SAs in I4̄, No. 82 / ML-r2SCAN+rVV10 and r2SCAN / size of hydrostatic d 2.90 pC/N